Machine-learning estimates, not calculations

compound	symmetry	case	theory	remark	result
zincite (ZnO)	-	Re in place of one Zn atom paired with an extra, interstitial Co atom	ML-predicted HSE06	shallow levels aren't counted	+5/+4 thermodynamic level below the CBM 2.17 eV
A-La2O3	-	Cu_La-V_La pair	surrogate HSE06	shallow levels aren't counted	CBM-referenced depth of ε(0/-1) 4.25 eV
3C-SiC	F-43m	complex of a magnesium atom occupying a silicon site and an extra, interstitial potassium atom	ML-HSE06	shallow levels aren't counted	energy of the 0/-1 transition below the conduction band bottom 1.6 eV
tetragonal SnO	-	Fe_i-Li_i pair	surrogate HSE06	shallow levels aren't counted	+2/+1 thermodynamic level below the CBM 0.27 eV
β-Si3N4	-	nearest-neighbor pair of B on the Si site and As at a Si site	ML-HSE06	shallow levels aren't counted	distance of the +1/0 level below the conduction band 5.55 eV
alpha-Al2O3	R-3c	Ti on the Al sublattice and Cu occupying one Al site side by side	ML-estimated HSE06	shallow levels aren't counted	-2/-3 thermodynamic level below the CBM 0.83 eV
InGaZnO4	P2/m	one Ba atom in place of a host Ga atom immediately neighbouring the Fe_i defect, an ordered alloy	ML-estimated HSE06	shallow levels aren't counted	CBM-referenced depth of ε(+2/+1) 1.86 eV
MgO	Fm-3m	Ga_Mg-Ge_Mg complex	surrogate HSE06	shallow levels aren't counted	transition level below conduction band (-1/-2) 0.31 eV
bulk 2H-MoS2	-	Re_Mo-Re_Mo complex	estimated HSE06	shallow levels aren't counted	E_C − ε(+1/0) 0.67 eV
bixbyite In2O3	-	complex of interstitial H and a single Te atom replacing O at nearest-neighbour separation	ML-estimated HSE06	shallow levels aren't counted	transition level below conduction band (+3/+1) 1.58 eV
Hf0.5Zr0.5O2 in hafnia's polar orthorhombic form, with Hf and Zr in alternate (001) planes	-	one Hf atom in place of a host Zr atom with substitutional Y on the Zr site as its nearest neighbour	ML-estimated HSE06	shallow levels aren't counted	charge transition level (-1/-2) below the conduction band minimum 0.09 eV
diamond-cubic Ge	Fd-3m	Sb_Ge substitution paired with a K atom at an interstitial site	ML-estimated HSE06	shallow levels aren't counted	energy of the +2/0 transition below the conduction band bottom 0.09 eV